Cd3Cs7Cl13 (space group I4/mcm)
functional: ML-r2SCAN + SOC
valence-band spin splitting: 0.00 meV

TlBrCl2 (space group R-3m)
functional: ML-r2SCAN + SOC
valence-band spin splitting: 0.00 meV